Within ML-r2SCAN with HSE06's shift, amorphous Al27Te67Se6 (remark: a learned potential made the glass; this method failed a lab check) is found to have an estimated Tauc band gap of 0.91 eV.